Output of a DFT surrogate for possibly hypothetical materials:

crystal, functional, remark, barrier height Φ_Bn [eV]
cubic MgS(100) with a rhombohedral PdCoO2(01-12) overlayer, ML-r2SCAN+rVV10 with HSE06 band edges, this method failed a lab check, 2.19